Estimates, from a fitted model

# ML-estimated fundamental gap [electron volts]; ML-estimated Debye characteristic temperature [K]; ML-estimated elastic modulus [GPa]; ML-estimated melting point [K]
Cu₃P₀.₉I₀.₁O₅F: 2.68, 410, 110, 1229
As7BaSi4Y (P63mc): 1.34, 300, 86, 1451
Ag2Ga2Te3Se: 1.33, 180, 47.1, 1023
MnMg₄S₅: 3.48, 460, 107, 1776
KNbTe₃Se₁₅P₂: 1.42, 160, 25.5, 760
AsC₄ClH₁₁: 5.50, 230, 10.5, 274
GeO0.04S1.96: 3.45, 240, 36.3, 1065
ZrZn₃Cl₆O₂: 4.64, 210, 32.2, 861